Rough figures, taken from calculations and perturbed at random.

Approximate HSE06 binding energy (positive if they attract) (between neutral defects) for Al on Si's site next to C on N's site in Si2N2O (Cmc21): 0.1 eV.
The metastable transition level below conduction band (+3/+2) obtained with approximate HSE06 for S on O's site next to a vacancy of O in β-Ga2O3 (C2/m) is about 4.80 eV.
Turning to Al on Zn's site next to a vacancy of Se in zinc-blende ZnSe (F-43m) (remark: the host may rearrange around Al_Zn–v_Se(-1)), the approximate HSE06 transition level above valence band (+1/-1) amounts to about 1.85 eV.
For reference, the approximate dielectric-dependent hybrid + spin-orbit coupling electron barrier from the first layer into the second for the β-Al0.75In0.25GaO3/β-Al0.5Ga1.5O3 interface, pseudomorphic on β-Al0.75Ga1.25O3(001) is -0.18 eV.
Note that the approximate HSE06 top of the highest hop in which the guest moves for diffusion of the Cl_O-V_O complex in bixbyite scandia (q=+3) is about 2.1 eV.
We report the approximate HSE06 metastable transition level above valence band (+3/+2) for N at the O position next to F at the O position in rutile germania (P42/mnm) as about 0.33 eV.
